Machine-learning estimates, not calculations

Calculations on a Sb$_\text{Si}$-Zn$_\text{Si}$ pair in silicon (Si) with estimated HSE06 hybrid DFT (remark: shallow levels aren't counted) yield a trap level E$_t$ − E$_v$ (-1/0) of 0.29 eV.
Calculations on a Ga$_\text{Al}$-N$_\text{O}$ pair in sapphire (aluminium oxide) with surrogate HSE06 hybrid DFT (remark: shallow levels aren't counted) yield a trap level E$_t$ − E$_v$ (+3/+4) of 0.11 eV.